Estimated by a model fitted to DFT

When phosphorus substituting for carbon paired with gold substituting for carbon in 4H-silicon carbide is calculated with ML-estimated HSE06, the pair binding energy for (Au_C–P_C)′ from Au_C′′ + P_C^{•} (> 0 is attractive) is 0.85 eV.